Estimated by a model fitted to DFT

At the ML-predicted r²SCAN+rVV10 level, LaSF (001) [P4/nmm] covered by RuB2 (110) [Pmmn] (remark: this method failed a lab check: work of separation) shows an ideal work of separation (W_sep) of 1.16 J/m2. According to ML-predicted r²SCAN+rVV10, KBrO3 (11-20) [R3m] covered by Sb2Te2Se (0001) [R-3m] has an ideal work of separation (W_sep) of 0.22 J/m2.